ML estimates for possibly hypothetical materials:

[ML-DFT (r2SCAN)] Ni₄Ag₃Au₅ (P6̄2m): formation energy = 0.08 eV/atom
[ML-DFT (r2SCAN)] SnSb₂Br₈ (I4/mmm): formation energy = -0.63 eV/atom
[ML-r²SCANh] YInSe₂ (R3̄m): formation energy = -1.56 eV/atom
[ML-r²SCAN+rVV10] NH₄InCl₄ (I4₁/a): formation energy = -0.97 eV/atom
[ML-DFT (r2SCAN)] Ge₃AsP₂ (C2/m): formation energy = -0.04 eV/atom
[ML-DFT (r2SCAN)] Ir₇Be (P4/mmm): formation energy = -0.10 eV/atom
[ML-DFT (r2SCAN)] Cs2RuF6 (I4/mmm): formation energy = -2.61 eV/atom
[ML-DFT (r2SCAN)] Ti₂NiRuO₂ (Fd3̄m): formation energy = -1.75 eV/atom
[ML-r²SCAN+rVV10] Sr₂CdSiSe₅ (Cmc2₁): formation energy = -1.35 eV/atom
[ML-r²SCAN+rVV10] Fr₂TaSI₅ (I4mm): formation energy = -1.18 eV/atom
[ML-r²SCAN+rVV10] Ca₅Ti₅Ga₄Si₂Ag₂ (C2/c): formation energy = -0.45 eV/atom
[ML-rev-vdW-DF2] Ti₂ZrS₆ (P3̄1m): formation energy = -1.47 eV/atom